Estimates, from a fitted model

# ML-estimated static permittivity; ML-estimated characteristic Debye temperature [K]
La7 O30 Sb3 Sr6 W2, 22.2 390
Al2 Mo3 S12, 7.2 230
As2 Fe1 O8 Pb2, 20.3 280
Mg1 O4 Sr3, 13.3 460
Ba2TbCe0.018Ta0.25Nb0.75O6.036 (space group I4/m), 37.9 400
Te0.97S0.03 (space group P3121), 38.9 150
TiHf3O8, 26.1 470
YTaTiS6, 45.5 280
Ba1 Co1 La1 O4, 22.8 360
K1 O5 Ta2, 28.8 360
Li2.9Cs0.1SbB0.059O4.089, 9.9 500
O2 Pd1 Sr1, 13.0 380
TlCl3, 9.1 120
Bi1 Mo1 Na1 O8 W1 (space group I41/a), 22.0 280
Ca4ErO(GaO3)3, 12.2 450
B1 Gd1 Ho1 O6 Sm1, 16.6 410
Cl1 Mg1 O4 Sn1 Y1, 10.6 410
Cl1 Cr1 Na3 O4, 6.1 320
Ba3 Gd1 Li3 O12 Se3, 10.9 310
Ga3 Na1 S5 (space group Pbam), 9.0 260
CsSbO3, 9.3 260
Sm0.95La0.05ScO3, 24.2 520
Cs4 O3 P2 S4, 6.9 150
Eu2 O5 Pd1 Sr1, 17.6 350
Ba2TbNbCe0.0173Bi0.0007O6.036, 42.3 420
CdSe0.14S0.86, 9.1 210
Gd1 Nb1 O6 Zn2, 23.2 420
Eu2O2.95Se0.05, 16.5 350
KBaAuO3, 9.1 240
Cr3 O14 Sr5, 10.8 360
gadolinium titanium niobate (GdTiNbO6), 31.4 470
SrSnSb2O8, 11.0 370